Surrogate-model predictions

According to ML-estimated r2SCAN, migration of the C interstitial in ZnTe (zinc telluride) (q = -2) has a migration barrier of 0.77 eV.
According to estimated r2SCAN, migration of the Si interstitial in CdTe (cadmium telluride) (q = +4) has a migration barrier of 1.27 eV.
According to surrogate r2SCAN, migration of the Fe interstitial in SiO2 (silicon dioxide) (P3_221) (α-quartz, q = 0) has a migration barrier of 0.26 eV.
At the surrogate r2SCAN level, migration of the Ru interstitial in GaInAs2 (P-4m2) (ordered zinc-blende, q = 0) shows a migration barrier of 0.6 eV.